Surrogate-model predictions

## I-43d Y2C3(110) on Fm-3m SrF2(110)
ML-r²SCAN+rVV10 results
remark: this method failed a lab check: work of separation
work of separation: 1.4 J m⁻²

## bct In(001)/trigonal ZrS₂(0001) junction
ML-r²SCAN+rVV10 results
remark: this method failed a lab check: work of separation
work of separation: 0.5 J m⁻²

## Ru(0001) coating on TaN-terminated Ta₂N(112̄1)
ML-r²SCAN+rVV10 results
remark: this method has passed no lab check, and failed one on pairs that react
work of separation: 5.06 J m⁻²

## tetragonal HfH₂(112)/trigonal Ta₂C(0001) junction
ML-r²SCAN+rVV10 results
work of separation: 2.91 J m⁻²

## cubic YPt₃(110)/tetragonal PbTiO₃(100) junction
ML-r²SCAN+rVV10 results
remark: this method failed a lab check: work of separation
work of separation: 2.03 J m⁻²

## orthorhombic WP₂(010)/CaCu5-type YCo₅(101̄0) junction
ML-r²SCAN+rVV10 results
work of separation: 3.56 J m⁻²

## γ-Ni(111)/hexagonal Ti(101̄1) junction
ML-r²SCAN+rVV10 results
work of separation: 5.22 J m⁻²

## tetragonal Co₂B(101)/C11b TaNi₂(001) junction
ML-r²SCAN+rVV10 results
work of separation: 4.97 J m⁻²

## hexagonal Ru(0001)/cubic TiRu(110) junction
ML-r²SCAN+rVV10 results
work of separation: 5.15 J m⁻²

## inverse perovskite Ti₃AlN(110)/orthorhombic ScAlN₂(110) [wurtzite (10-10)] junction
ML-r²SCAN+rVV10 results
remark: this method failed a lab check: work of separation
work of separation: 3.12 J m⁻²

## ε-Ni₃N(0001)/hexagonal Hf(0001) junction
ML-r²SCAN+rVV10 results
work of separation: 5.65 J m⁻²

## P4/mmm Ba2Nb5O9(001) on Pm-3m FeNi3(110)
ML-r²SCAN+rVV10 results
work of separation: 2.21 J m⁻²

## Zn(0001) coating on TiSi-terminated Ti₅Si₃(0001)
ML-r²SCAN+rVV10 results
remark: this method has passed no lab check, and failed one on pairs that react
work of separation: 2.23 J m⁻²

## cubic SrHg(111)/hexagonal Cr₂AlC(0001) junction
ML-r²SCAN+rVV10 results
work of separation: 2.2 J m⁻²

## cubic RbF(100)/rhombohedral TlBiS₂(011̄2) junction
ML-r²SCAN+rVV10 results
work of separation: 0.22 J m⁻²

## cubic PbSe(100)/monoclinic Sc₂Si₂O₇(110) junction
ML-r²SCAN+rVV10 results
work of separation: 0.37 J m⁻²

## P4/mmm MnPd(110) on Cmc21 BaZnF4(110)
ML-r²SCAN+rVV10 results
remark: this method failed a lab check: work of separation
work of separation: 0.95 J m⁻²

## P-3m1 Li2CeN2(0001) on P-3m1 MgO2H2(0001)
ML-r²SCAN+rVV10 results
work of separation: 0.79 J m⁻²

## Pnma CoB(210) on P4mm BaTiO3(100)
ML-r²SCAN+rVV10 results
remark: this method failed a lab check: work of separation
work of separation: 1.77 J m⁻²

## R-3c Ga2O3(10-11) on P42/mnm Bi2MgO6(100)
ML-r²SCAN+rVV10 results
work of separation: 1.36 J m⁻²

## CsCl-type ErMg(100)/antifluorite Ir₂P(110) junction
ML-r²SCAN+rVV10 results
work of separation: 4.25 J m⁻²

## bct In(001)/tetragonal FePd(101) junction
ML-r²SCAN+rVV10 results
work of separation: 2.33 J m⁻²

## anosovite-type Ta₃N₅(001)/orthorhombic GeF₂(100) junction
ML-r²SCAN+rVV10 results
work of separation: 1.41 J m⁻²

## inverse perovskite Ti₃InN(111)/orthorhombic Nb₂C(201) junction
ML-r²SCAN+rVV10 results
work of separation: 4.22 J m⁻²

## hexagonal La(0001)/hexagonal ScAl₃C₃(0001) junction
ML-r²SCAN+rVV10 results
remark: this method failed a lab check: work of separation
work of separation: 2.52 J m⁻²

## R-3c Al2O3(01-12) on Fm-3m K2SnCl6(100)
ML-r²SCAN+rVV10 results
work of separation: 0.42 J m⁻²

## tetragonal CuGaSe₂(110)/cubic TlBr(110) junction
ML-r²SCAN+rVV10 results
work of separation: 0.45 J m⁻²

## CsCl-type YAg(100)/hexagonal InN(101̄0) junction
ML-r²SCAN+rVV10 results
remark: this method failed a lab check: work of separation
work of separation: 2.99 J m⁻²

## tetragonal Mo₃B₂(100)/tetragonal Cr₅B₃(112) junction
ML-r²SCAN+rVV10 results
work of separation: 5.63 J m⁻²

## cubic ScB₁₂(110)/tetragonal ZrSiS(001) junction
ML-r²SCAN+rVV10 results
work of separation: 1.36 J m⁻²

## tetragonal K₂PdCl₄(001)/monoclinic Zn₃Mo₂O₉(102̄) junction
ML-r²SCAN+rVV10 results
work of separation: 0.44 J m⁻²

## cubic C(100)/tetragonal LiOH(001) junction
ML-r²SCAN+rVV10 results
work of separation: 0.46 J m⁻²